Machine-learning estimates, not calculations

{"formula": "P63/mmc NbSe2(0001) on I41/amd YPO4(100)", "xc": "ML-r2SCAN+rVV10", "remark": "this method failed a lab check: work of separation", "work of separation [J/m²]": 0.4}